Estimates for ideal, clean interfaces

PrPt2(110) [Fd-3m]/TaB(001) [Cmcm] interface by surrogate r²SCAN+rVV10 -> separation work 3.81 J m⁻²
Al(100) [Fm-3m]/Sr3BiN(100) [Pm-3m] interface by surrogate r²SCAN+rVV10 (remark: this method failed a lab check: work of separation) -> separation work 1.34 J m⁻²